Estimates from a network trained on simulations for possibly hypothetical materials

PtGe2/Ge (001) Schottky contact | ML-r2SCAN with HSE06 band edges (remark: this method failed a lab check) | n-type Schottky barrier height: 0.75 eV
RbUO3Cl [Imma] | ML-r2SCAN+rVV10 | rigidity modulus: 18.7 GPa
CeZnV2O8 [P2/m] | ML-DFT-r2SCAN | electron band mass: 29 m_e
triclinic Hf6Hg4W2O19 [P1, No. 1] | ML-HSE06 with spin-orbit coupling | estimated band gap E_g: 1.29 eV
bilayer CoB2N2H10 | ML-r2SCAN+rVV10 (remark: this method failed a lab check) | work of adhesion (W_ad): 0.281 J/m^2
amorphous FeScB (atomic ratio Fe:Sc:B = 73:9:18) | ML-DFT-r2SCAN (remark: a learned potential made the glass) | volumetric mass density: 6.70 g/cc
PbTiO3/La0.5Y0.5LuO3 on CaHfO3(001) | an ML model of a dielectric-dependent hybrid+SOC (remark: this method failed a lab check) | E_c(La0.5Y0.5LuO3) - E_c(PbTiO3): 3.63 eV
tetragonal VHfMgRu [P4/mmm, No. 123] | ML-DFT-r2SCAN | estimated band gap E_g: 0.00 eV